# Predictions of a model fitted to DFT (not first-principles results)

ZnxCd1−xSe (x = 0.5625)–In0.4375Al0.5625As0.375P0.625 heterointerface, pseudomorphic on InAs0.3125P0.6875(001) | ML-HSE06 + SOC (remark: this method failed a lab check) | CBM of the second layer relative to the first layer: 0.45 eV
manganese monoboride (Cmcm, #63), boron diffusing interstitially, path: the easiest | ML-r2SCAN on a learned potential's paths | migration barrier: 1.66 eV
crystalline HfTaC2 on amorphous SiO2 | ML-r2SCAN (remark: a learned potential made the glass; this method failed a lab check) | Φm,eff: 3.79 eV
tetragonal CoGa3 (001) deposited on cubic InAs (100) | ML-r2SCAN+rVV10 with HSE06 band edges (remark: this method failed a lab check) | ΦBn: -0.13 eV
glassy Si–Zr–O (21 at.% Si, 12.3 at.% Zr and 66.7 at.% O) | ML-r2SCAN (remark: a learned potential made the glass) | εs: 7.9
glassy SiAs (atomic ratio Si:As = 78:22) | ML-r2SCAN+rVV10 (remark: a learned potential made the glass) | Young modulus: 82 GPa
Zr3Si2/InAlP2 (001) metal-semiconductor junction | ML-r2SCAN | interface energy E_int: -0.08 J m⁻²
glassy Hf–Al–Y–Ca–O (24.9 at.% Hf, 4.3 at.% Al, 3.6 at.% Y, 2.8 at.% Ca and 64.4 at.% O) | ML-r2SCAN with HSE06's shift (remark: a learned potential made the glass; this method failed a lab check) | estimated Tauc gap energy ET: 5.58 eV
La2GeCl2 (P-3m1) | ML-r2SCAN+rVV10 | effective mass of electrons: 0.39 m_e
Ta (110) on a Re-ended ReB2 (0001) substrate | ML-r2SCAN+rVV10 (remark: this method failed a lab check) | interfacial work of separation: 5.73 J m⁻²
amorphous Hf93Mg7 oxynitride with 15% N | ML-r2SCAN with HSE06's shift (remark: a learned potential made the glass; this method failed a lab check) | estimated Tauc gap energy ET: 4.16 eV
copper(I) sulfide (R-3m, #166) | ML-r2SCAN | bulk modulus B: 60 GPa
YGaO3 (P63cm), Ga and Y on each other's sites, charge: 0 | ML-r2SCAN | site-exchange energy for two neighboring atoms: 1.81 eV
W3Pt on amorphous SiO2 | ML-r2SCAN (remark: a learned potential made the glass) | unrelaxed work of adhesion: 1.32 J m⁻²
KTbW2O8 (C2/c), (22-1) surface, from the bulk band edges | ML-r2SCAN (remark: 4f levels left out) | ionization energy: 7.60 eV
Cu (001) on an anatase-structured TiO2 (001) substrate | ML-r2SCAN+rVV10 with HSE06 band edges | ΦBn: 0.16 eV